| Crystal | Space group | Method | Predicted bandgap [eV] |
|---|---|---|---|
| hexagonal Hf2AlN | P63/mmc, no. 194 | ML-r2SCAN+rVV10 | 0.00 |
| monoclinic Cs2Cd2Te3 | C2/c, no. 15 | ML-r²SCAN | 1.84 |